These calculated values have been blurred a little, so none is exact.

The approximate r2SCAN meta-GGA functional places the upper limit on E<sub>mig</sub> for 3D diffusion for Ga diffusing interstitially in θ-aluminum(III) oxide (+3 charge state) at about 0.96 eV.
According to approximate r2SCAN meta-GGA, the upper limit of the migration energy within the (1 0 0) plane for V<sub>O</sub>-mediated N<sub>O</sub> diffusion in monoclinic zirconium(IV) oxide (-1 charge state) equals 2.93 eV.
[approximate r2SCAN meta-GGA] The upper limit on E<sub>mig</sub> for 3D diffusion for Ge migration by the interstitial mechanism in ZrSiO4 (I41/amd, zircon-type, charge 0) is about 1.57 eV.
The upper limit on E<sub>mig</sub> for 3D diffusion that approximate r2SCAN meta-GGA assigns to O diffusing interstitially in orthorhombic yttrium(III) fluoride (-2 charge state) is 1.41 eV.
For a system consisting of Co diffusing interstitially in ordered ferroelectric Hf<sub>0.5</sub>Zr<sub>0.5</sub>O<sub>2</sub> (+3 charge state) (remark: At the highest saddle the closed shell isn't the lowest electronic state; If the spin changes on the way, to 2 unpaired electrons, the barrier in r2SCAN in the smaller cell could be as low as 3.18 eV; If the spin changes on the way, to 4 unpaired electrons, the barrier in r2SCAN could be as low as 2.86 eV; If the spin changes on the way, to 4 unpaired electrons, the barrier in HSE06 could be as low as 2.88 eV), the approximate r2SCAN meta-GGA upper limit on E<sub>mig</sub> for 3D diffusion is about 4.69 eV.
The approximate r2SCAN meta-GGA value of the upper limit of the migration energy within the (0 1 0) plane for In migration by the interstitial mechanism in HfO2 (Pca21, polar orthorhombic, charge +1) is 2.02 eV.
Here the upper limit on E<sub>mig</sub> for 3D diffusion for vanadium diffusing interstitially in 4H-carborundum (+2 charge state, unpaired electrons: 3) is given by approximate r2SCAN meta-GGA as 4.03 eV.
The predicted upper limit on E<sub>mig</sub> for 3D diffusion for As diffusing interstitially in ordered ferroelectric Hf<sub>0.5</sub>Zr<sub>0.5</sub>O<sub>2</sub> (-1 charge state), using approximate r2SCAN meta-GGA, is 2.19 eV.
Q: What is the approximate r2SCAN meta-GGA upper limit on E<sub>mig</sub> for 3D diffusion for vanadium diffusing interstitially in hexagonal lanthanum sesquioxide (+2 charge state, unpaired electrons: 3) (remark: The lowest form's or the saddle's largest moves, in the smaller cell and then in HSE06, add up to over 0.8 Å, so HSE06's value is less sure)? A: about 3.13 eV.
We consider Zr diffusing interstitially in wurtzite beryllium monoxide (+2 charge state) (remark: If the spin changes on the way, to 2 unpaired electrons, the barrier in r2SCAN could be as low as 1.98 eV), for which the approximate r2SCAN meta-GGA upper limit on E<sub>mig</sub> for 3D diffusion is about 2.7 eV.
In approximate r2SCAN meta-GGA, the upper limit on E<sub>mig</sub> for 3D diffusion associated with K migration by the interstitial mechanism in YOF (R-3m, rhombohedral, charge +1) is about 3.90 eV.
